Estimated by a model fitted to DFT

orthorhombic ScAlN2(010) [wurtzite (10-10)] on a rhombohedral GaF3(01-12) substrate; ML-r²SCAN+rVV10; work of separation 1.32 J m⁻²